Surrogate-model predictions

We ran ML-estimated HSE06 on the first-neighbour pair formed by one Li atom in an interstitial position and substitutional Al on the Ga site in ZB GaAs and found that its association energy for Al_Ga(0) + Li_i(+1) → Al_Ga–Li_i(+1) is -0.06 eV.
When the nearest-neighbour pair of an extra N atom between lattice sites and the Ge-on-Zr substitution in monoclinic ZrO2 is calculated with ML-predicted HSE06, the complex binding energy with E_F at the conduction band's bottom is -0.43 eV.
We ran surrogate HSE06 on silver substituting for indium next to a strontium atom occupying a zinc site in crystalline InGaZnO4, with Ga and Zn ordered in rows and found that its binding energy for all-neutral constituents is 0.31 eV.
We ran surrogate HSE06 on the +2 state of Zn atom at an interstitial site in C (diamond-cubic) and found that its migration barrier is 1.55 eV.
We ran ML-predicted HSE06 on Ge in place of one Hf atom next to interstitial Cu in hafnon (HfSiO4) and found that its binding energy (positive if they attract) (between neutral defects) is 2.49 eV.
When the Pd_Si substitutional defect directly beside a single Si vacancy in SiGe, ordered as zinc blende (the real alloy is random) is calculated with ML-HSE06, the binding energy of the +1 complex is 0.64 eV.
We ran surrogate HSE06 on F occupying one N site with K at a site normally held by Ga as its nearest neighbour in wurtzite GaN [P63mc] and found that its neutral complex dissociation energy is 6.24 eV.
When a complex of substitutional oxygen on the tellurium sublattice and yttrium replacing a zinc atom in zinc-blende ZnTe is calculated with estimated HSE06 (remark: shallow levels aren't counted), the transition level above valence band (+1/-1) is 2.03 eV.
We ran estimated HSE06 on N occupying one C site and Be substituting for Si side by side in 3C-SiC and found that its binding energy (positive if they attract) (Be_Si(-2) + N_C(+1) → Be_Si–N_C(-1)) is 1.79 eV.
When a complex of Ta on the W site and a S atom at an interstitial site in 2H-WS2 [P63/mmc] is calculated with surrogate HSE06, the binding energy when E_F lies at the conduction band's bottom is 0.13 eV.
When Fe on La's site next to interstitial O in hexagonal La2O3 is calculated with ML-estimated HSE06 (remark: shallow levels aren't counted), the charge transition level (0/-2) below the conduction band minimum is 3.22 eV.
We ran ML-predicted r2SCAN on the 0 state of interstitial N atoms in ZnO (wurtzite) and found that its long-range migration barrier is 1.69 eV.